{"compound": "C8H17N3O4S2", "space_group": "P21", "system": "(001) surface", "method": "ML-r²SCAN+rVV10", "surface energy per unit area [J/m²]": 0.2}